{"compound": "amorphous SiO₂/HfO₂ gate stack with 75% Eu–25% V oxide dipole layer", "method": "ML-DFT-r2SCAN", "remark": "a learned potential made the glass; this method failed a lab check; the HfO2 is largely crystalline", "V_th shift [V]": -0.34}
{"compound": "CaB₂P₂H₁₀", "space_group": "C2, No. 5", "method": "ML-r²SCAN and r²SCAN+rVV10", "optical permittivity ε_opt": 3.0}
{"compound": "Nb₄TaHf", "space_group": "I4/mmm, No. 139", "method": "ML-r²SCAN+rVV10", "bulk modulus B [GPa]": 163}
{"compound": "amorphous Sm0.8Y0.2O1.29N0.14 on GaN", "method": "ML-r²SCAN with hybrid band edges", "remark": "a learned potential made the glass; this method failed a lab check; 4f levels left out", "conduction band offset (CBO, Sm₀.₈Y₀.₂O₁.₂₉N₀.₁₄ relative to GaN) [eV]": 1.1}
{"compound": "In₂Pd₃Ce", "space_group": "Pnma, No. 62", "method": "ML-DFT-HSE06", "predicted bandgap [eV]": 0.0}
{"compound": "Pd5Pb", "space_group": "C2/m", "method": "ML-DFT-r2SCAN", "bare plasma frequency ω_pl [eV]": 4.0}
{"compound": "GaN covered by Zr₀.₇Si₀.₃O₁.₂₂N₀.₅₂", "method": "ML-r²SCAN with hybrid band edges", "remark": "a learned potential made the glass; this method failed a lab check", "conduction band offset (CBO, Zr₀.₇Si₀.₃O₁.₂₂N₀.₅₂ relative to GaN) [eV]": 1.2}
{"compound": "Cs2Mg6Sb5As10", "space_group": "I-42m", "method": "ML-r²SCAN+rVV10", "predicted bandgap [eV]": 0.0}
{"compound": "ZrCu₅–AlGaN₂ (101̄0) interface", "method": "ML-r²SCAN with HSE06 band edges", "remark": "this method failed a lab check", "Schottky barrier Φ_n [eV]": 1.5}
{"compound": "monolayer ZrSe2 on ZrSiTe", "method": "ML-r²SCAN+rVV10 with HSE06 band edges", "remark": "this method failed a lab check", "Schottky barrier Φ_n [eV]": 0.3}
{"compound": "Pb6MoO6(BO3)2", "space_group": "Cmcm", "method": "ML-r²SCAN+rVV10", "hole eff. mass [mₑ]": 1.5}
{"compound": "bismuth telluride (Bi₂Te₃)", "space_group": "P3̄m1, No. 164", "system": "at a temperature of 300 K", "method": "ML-r²SCAN+rVV10", "isotopically pure lattice thermal conductivity [W m-1 K-1]": 1.8}
{"compound": "MnBr₂·4H₂O", "space_group": "P2₁/c, No. 14", "method": "ML-DFT-HSE06", "predicted bandgap [eV]": 4.9}
{"compound": "F₈H₁₁BO₄", "space_group": "P1̄, No. 2", "method": "ML-r²SCAN+rVV10", "hole eff. mass [mₑ]": 24}
{"compound": "Al₅SnAsIr₁₂Pt₅", "space_group": "Cmmm, No. 65", "method": "ML-DFT-r2SCAN", "bulk modulus B [GPa]": 270}
{"compound": "Al₂OTe₂", "space_group": "R3̄m, No. 166", "method": "ML-DFT-HSE06", "predicted bandgap [eV]": 1.6}
{"compound": "Hf2Nb8Rh2CSe2", "space_group": "P2", "method": "ML-DFT-r2SCAN", "shear modulus of elasticity [GPa]": 75}
{"compound": "monoclinic Ni₃Sn₄ (100) deposited on β-TeO₃ (011̄2)", "method": "ML-r²SCAN+rVV10", "remark": "this method failed a lab check", "interface separation energy [J/m^2]": 3.3}
{"compound": "La0.5Y0.5Al0.75Sc0.25O3/SrSnO3 on KTaO3(001)", "method": "an ML model of a dielectric-dependent hybrid+SOC", "remark": "this method failed a lab check", "valence band offset of La₀.₅Y₀.₅Al₀.₇₅Sc₀.₂₅O₃ with respect to SrSnO₃ [eV]": 0.7}
{"compound": "CaLaGe₃", "space_group": "P6₃/mmc, No. 194", "method": "ML-DFT-r2SCAN", "bare plasma frequency ω_pl [eV]": 3.1}
{"compound": "TlGa3(BO3)4", "space_group": "P2/c", "method": "ML-r²SCAN+rVV10", "ΔH_f [eV per atom]": -2.2}
{"compound": "AgBa₂GeSi₂", "space_group": "Fmmm, No. 69", "method": "ML-DFT-r2SCAN", "predicted bandgap [eV]": 0.0}
{"compound": "Ni₀.₄₉Pt₀.₃₁Al₀.₂ amorphous alloy", "method": "ML-DFT-r2SCAN", "remark": "a learned potential made the glass", "volumetric mass density [g/cc]": 12.3}
{"compound": "Y3Co3Si7", "space_group": "Amm2", "method": "ML-DFT-r2SCAN", "predicted bandgap [eV]": 0.0}